None of the values below was calculated or measured; each is a machine-learned estimate of what the named method would yield. Some random noise has been added.

Within the ML-predicted r2SCAN approximation, the segregation energy (negative when the best interface site is more stable than a site inside the semiconductor) for an extra Mo atom between lattice sites at an interface site in the amorphous SrO/SiGe(001) stack (remark: an idealized interface; a learned potential made the glass) takes the value -0.6 eV.
Q: What is the ML-predicted r2SCAN segregation energy (minimum dopant energy over interface sites minus its energy within the semiconductor) for interstitial Ag at the Ir2Si/Si(111) interface (remark: an idealized interface)? A: -2.5 eV.
Within ML-predicted r2SCAN, the segregation energy (final minus initial energy as the dopant leaves the semiconductor interior for the best interface site) for an extra Co atom between lattice sites located at the Si(001)/PdGa boundary (remark: an idealized interface) comes to -1.9 eV.
Using ML-predicted r2SCAN, we find that the bulk-to-interface segregation energy for Ag at an interstitial site at the VGe2/Ge(110) interface (remark: an idealized interface) is -2.2 eV.
Our ML-predicted r2SCAN estimate of the segregation energy (final minus initial energy as the dopant leaves the semiconductor interior for the best interface site) for an interstitial Au atom at the plane of contact between Ni3Ge (Cu3Au type) and Si(001) (remark: an idealized interface) is about -1.91 eV.
The ML-predicted r2SCAN number for the bulk-to-interface segregation energy of the Se-on-Si substitution at the plane of contact between VGe2 (CrSi2 type) and Si(001) (remark: an idealized interface) is -2.0 eV.
For interstitial Ta where Mo3Ga (relaxed from COD 4003990) meets Si(111) (remark: an idealized interface), the segregation energy per atom (most stable interface position minus a position inside the semiconductor) expected from ML-predicted r2SCAN is -3.0 eV.
We report the ML-predicted r2SCAN interfacial segregation energy (energy at the preferred interface site, taking the semiconductor interior as zero) for an extra B atom between lattice sites at the interface of Cd on Si(001) (remark: an idealized interface) as -2.12 eV.
